formula	space group	functional	result
Er2Sc	Fd-3m	ML-r2SCAN meta-GGA	orientation-averaged linear expansion coefficient α(300 K) 10 ppm/K
CsRb3Pb2Se4S2	P1	ML-r²SCAN+rVV10, quasi-harmonic to first order	mean linear thermal expansion coefficient at 300 K from r2SCAN 29 ppm/K
AuSbTe2	R-3m	ML-r2SCAN meta-GGA	orientation-averaged linear expansion coefficient α(300 K) 21 ppm/K
AgCa2Sr8	Immm	ML-r²SCAN, quasi-harmonic to first order	mean linear thermal expansion coefficient at 300 K from r2SCAN 20 ppm/K
CuMn3N	Pm-3m	ML-r²SCAN, quasi-harmonic to first order	mean linear thermal expansion coefficient at 300 K from r2SCAN 11 ppm/K
CaLaAlO4	Pnma	ML-r²SCAN, quasi-harmonic to first order	mean linear thermal expansion coefficient at 300 K from r2SCAN 7 ppm/K
La6Si2C	P21/c	ML-r2SCAN meta-GGA	orientation-averaged linear expansion coefficient α(300 K) 10 ppm/K
palmierite-type V2Sr3O8	-	ML-r²SCAN+rVV10, quasi-harmonic to first order	mean linear thermal expansion coefficient at 300 K from r2SCAN 14 ppm/K
ScCdIO6	P-31c	ML-r2SCAN meta-GGA	orientation-averaged linear expansion coefficient α(300 K) 8 ppm/K
MoBO3	R-3c	ML-r2SCAN meta-GGA	orientation-averaged linear expansion coefficient α(300 K) 3 ppm/K
Co12Fe6Gd3Li2Ge18	Pmc21	ML-r²SCAN, quasi-harmonic to first order	mean linear thermal expansion coefficient at 300 K from r2SCAN 12 ppm/K
VAlO4	I41/amd	ML-r2SCAN meta-GGA	orientation-averaged linear expansion coefficient α(300 K) 5 ppm/K
Ni2VGe3	Pnma	ML-r²SCAN, quasi-harmonic to first order	mean linear thermal expansion coefficient at 300 K from r2SCAN 11 ppm/K
IrGa9ScY	P42/mmc	ML-r²SCAN, quasi-harmonic to first order	mean linear thermal expansion coefficient at 300 K from r2SCAN 15 ppm/K
ZnSrGe2	Cmcm	ML-r2SCAN meta-GGA	orientation-averaged linear expansion coefficient α(300 K) 18 ppm/K
Zn3CoY4	Pmm2	ML-r²SCAN, quasi-harmonic to first order	mean linear thermal expansion coefficient at 300 K from r2SCAN 13 ppm/K